Estimated by a model fitted to DFT

Within ML-estimated DFT-HSE06, the N_i–Mo_In complex in bixbyite In2O3 in Ia-3, #206 (remark: shallow levels aren't counted) is found to have a (2+/4+) charge transition level above the VBM of 0.53 eV.